All values below are estimates from a machine-learned model of what the named method would give, not calculations or measurements. Some random noise has been added.

For Ni3Ge (Cu3Au type) on Si(111) with N at an interstitial site at the interface (remark: an idealized interface), the interfacial segregation energy (energy at the preferred interface site, taking the semiconductor interior as zero) expected from ML-estimated r2SCAN is about -2.23 eV.
For the interface between Co(0001) and Mo2C(101) (ζ-Fe2N structure) containing O impurities at 3.5e14 cm⁻² (remark: not checked against measurements), the ML-estimated r2SCAN work of separation (relaxed separated slabs minus the joined interface, per unit area, with the impurity on its preferred side) is 3.3 J/m2.
Modelling Pt at an interstitial site trapped by a monovacancy with four Mg substituted in its first shell in silicon with ML-estimated HSE06, one finds that the neutral-interstitial binding energy is 2.9 eV.
The ML-estimated HSE06 number for the binding energy (separated minus paired, all defects neutral) of a substitutional Se atom adjacent to Ag occupying one C site in diamond is 2.3 eV.
The ML-estimated HSE06 attachment energy (one extra neutral interstitial joining a neutral cluster, positive if bound) for Si containing an interstitial Ta atom attached to a dopant-vacancy complex of composition Se2V is about 1.4 eV.
System: a single Cd atom replacing Ge paired with a single Co atom replacing Ge at nearest-neighbour distance in SiGe, ordered as zinc blende (the real alloy is random); functional: ML-estimated HSE06; binding energy (energy released when two neutral defects form a neutral pair): about 0.3 eV.
